ML-r²SCAN+rVV10 gives triclinic C₄H₈CuO₆ (P1̄) an effective mass of holes of 17.8 m₀.
ML-r²SCAN predicts that Nd2(CN2)NCl (P21) has an effective mass of holes of 1.72 m₀.
ML-r²SCAN+U+rVV10 gives monoclinic GeC₄O₄·4H₂O (C2/c) an effective mass of holes of 7.2 m₀.
ML-r²SCAN+rVV10 gives monoclinic Rb₂KYCl₆ (P2₁/c) an effective mass of holes of 16.5 m₀.
ML-r²SCAN gives rhombohedral KLaSe₂S (R3̄m) an effective mass of holes of 1.39 m₀.
ML-r²SCAN+rVV10 predicts that monoclinic C₁₄H₉NSnCr (P2₁) has an effective mass of holes of 18.5 m₀.
ML-r²SCAN+U predicts that triclinic Mn₄PbH₂Si₄B₂O₁₈ (P1̄) has an effective mass of holes of 15.0 m₀.
ML-r²SCAN+rVV10 predicts that monoclinic K₂Y₂Al₂InI₁₅ (Cm) has an effective mass of holes of 3.8 m₀.
ML-r²SCAN predicts that LiPb3C3Se2O13 (Pc) has an effective mass of holes of 5.8 m₀.
ML-r²SCAN predicts that Rb3Na12AgO8 (P-1) has an effective mass of holes of 14.6 m₀.
ML-r²SCAN gives rhombohedral Mn₃Zn₃Bi₂Pt₄O₁₈ (R3) an effective mass of holes of 5.2 m₀.
ML-r²SCAN+U predicts that orthorhombic TmMn₂O₅ (Pbam) has an effective mass of holes of 6.8 m₀.
ML-r²SCAN+rVV10 gives SbTeBr (P3m1) an effective mass of holes of 0.59 m₀.
ML-r²SCAN+rVV10 predicts that Cs2InAlF6 (Fm-3m) has an effective mass of holes of 2.43 m₀.
ML-r²SCAN+rVV10 gives monoclinic TlPbO₂Br (P2₁/m) an effective mass of holes of 1.61 m₀.
ML-r²SCAN+rVV10 predicts that In2NpCl6 (P42/mnm) has an effective mass of holes of 1.31 m₀.
ML-r²SCAN gives rhombohedral BiGa₃(BO₃)₄ (R32) an effective mass of holes of 2.35 m₀.
ML-r²SCAN+rVV10 predicts that K6PN (P-43m) has an effective mass of holes of 3.8 m₀.
ML-r²SCAN gives triclinic Ba₅LaSm₂Hf₄TlO₁₈ (P1̄) an effective mass of holes of 2.07 m₀.
ML-r²SCAN+rVV10 gives orthorhombic CuFe₂GeC₂O₄F₁₂ (Pmna) an effective mass of holes of 11.9 m₀.
ML-r²SCAN predicts that Ba7Ca(O2)8 (I-42m) has an effective mass of holes of 3.9 m₀.
ML-r²SCAN gives orthorhombic AgPb₂Nb₃O₁₀ (Imm2) an effective mass of holes of 2.34 m₀.
ML-r²SCAN gives cubic Zn₃B₇O₁₃Br (F4̄3c) an effective mass of holes of 7.2 m₀.
ML-r²SCAN+U predicts that monoclinic In₆Fe₂Ni₇SnO₂₁ (P2₁/c) has an effective mass of holes of 4.0 m₀.